ML-DFT-r2SCAN gives monoclinic Si8Ti2Ir (#12) a lowest principal unscreened plasma frequency of 2.46 eV.
ML-DFT-r2SCAN gives tetragonal Ni4CoFe3 (#123) a lowest principal unscreened plasma frequency of 6.55 eV.
ML-DFT-r2SCAN gives monoclinic Cu2YAs2O4Se2 (#12) a lowest principal unscreened plasma frequency of 0.21 eV.
ML-DFT-r2SCAN predicts that orthorhombic CaLaBa (#44) has a lowest principal unscreened plasma frequency of 1.59 eV.